Ag3GaSiO5 (P3), Ga migration by the vacancy mechanism, charge: 2, path: the easiest
functional: ML-HSE06 on a learned potential's paths
migration barrier: 1.23 eV

K3RbHf4Co4S12 (Cm), K migration by the vacancy mechanism, charge: 1, path: the easiest
functional: ML-HSE06 on a learned potential's paths
migration barrier: 0.61 eV

Ag5Al4 (P-1, #2), Ag hopping between interstitial positions, path: the easiest
functional: ML-r2SCAN on a learned potential's paths
migration barrier: 0.18 eV

IrCo (Pm-3m), Co migration by the interstitial mechanism, path: the easiest
functional: ML-r2SCAN on a learned potential's paths
migration barrier: 0.48 eV

Ra3SiS5 (Pnma, #62), vacancy-mediated Ra self-diffusion, ion charge: 2, path: the easiest
functional: ML-r2SCAN+rVV10 on a learned potential's paths
migration barrier: 1.09 eV

SrCaCu4Ge2S8 (P21/c), Cu migration by the vacancy mechanism, charge: 1, path: the easiest
functional: ML-r2SCAN on a learned potential's paths
migration barrier: 0.72 eV

Ga2FeSb3P6O18 (Pc, #7), Sb hopping between interstitial positions, ion charge: 2, path: the easiest
functional: ML-r2SCAN on a learned potential's paths
migration barrier: 0.71 eV

LiAmTi2O6 (Pmc2_1, #26), vacancy-mediated Ti self-diffusion, ion charge: 2, path: the easiest
functional: ML-r2SCAN on a learned potential's paths
migration barrier: 2.30 eV

Sr3BiO5 (C2/c, #15), vacancy-mediated O self-diffusion, ion charge: -2, path: the easiest
functional: ML-r2SCAN on a learned potential's paths
migration barrier: 0.81 eV

Cd3Ge2CN6 (I-42d, #122), Cd hopping between interstitial positions, ion charge: 2, path: the easiest
functional: ML-HSE06 on a learned potential's paths
migration barrier: 0.39 eV

Na14Mn2O9 (P-3, #147), Na hopping between interstitial positions, ion charge: 1, path: the easiest
functional: ML-r2SCAN+U on a learned potential's paths
migration barrier: 0.66 eV

FrAc2SbTe2 (P6_3/mmc, #194), vacancy-mediated Sb self-diffusion, ion charge: 1, path: the easiest
functional: ML-HSE06 on a learned potential's paths
migration barrier: 2.01 eV

Au3ClS4 (Pmn2_1, #31), vacancy-mediated Au self-diffusion, ion charge: 1, path: the easiest
functional: ML-r2SCAN on a learned potential's paths
migration barrier: 0.89 eV

Ba3La(GeN2)2F5 (Cm, #8), vacancy-mediated F self-diffusion, ion charge: -1, path: the easiest
functional: ML-r2SCAN on a learned potential's paths
migration barrier: 0.67 eV

NbOF3 (Imm2, #44), F hopping between interstitial positions, ion charge: -1, path: the easiest
functional: ML-r2SCAN+rVV10 on a learned potential's paths
migration barrier: 0.51 eV

Ba5Pt2O9 (P321, #150), vacancy-mediated Ba self-diffusion, ion charge: 2, path: the easiest
functional: ML-r2SCAN on a learned potential's paths
migration barrier: 1.16 eV